Estimates from a network trained on simulations for possibly hypothetical materials:

We ran ML-r²SCAN+rVV10 and r²SCAN on YAlTe3 (Ama2, no. 40) and found that its hole effective mass including the polaron correction is 0.60 mₑ.